The ML-estimated lattice thermal conductivity of Pr2Pt2Sn (room temperature) is 2.8 W/(m K).
The ML-estimated E_g of Nd2FeCoS6 (room temperature) is 0.11 eV.
The ML-estimated E_g of GdScSe2.9S0.1 (room temperature) is 1.61 eV.
The ML-estimated C12 of Ir0.1875Co1.0625Ge (room temperature) is 80 GPa.
The ML-estimated E_g of orthorhombic Hg2GaAgS4 (Pmn2_1, orthorhombic) (room temperature) is 1.61 eV.
The ML-estimated lattice constant c of rhombohedral K0.6YbNa0.4Se2 (R-3m, rhombohedral) (room temperature) is 26.56 Å.
The ML-estimated Debye θ of Lu2TbH9 (room temperature) is 340 K.
The ML-estimated E_g of TlGdTe1.98S0.02 (room temperature) is 0.60 eV.
The ML-estimated E_g of MnMgO2 (room temperature) is 4.88 eV.
The ML-estimated formation enthalpy of AsCl (room temperature) is -0.52 eV/atom.
The ML-estimated thermal conductivity of DyNbSnO6 (room temperature) is 2.8 W/(m K).
The ML-estimated E_g of AgIrS1.7O0.3 (room temperature) is 1.08 eV.
The ML-estimated melting point T_m of H6N8Se2 (room temperature) is 323 K.
The ML-estimated E_g of Fe1.95Sc0.05O3 (room temperature) is 2.09 eV.
The ML-estimated E_g of Cs2Sn0.86In0.14I5.91 (room temperature) is 1.14 eV.
The ML-estimated direct gap E_g^d of Ge0.29Sn0.71S (room temperature) is 1.28 eV.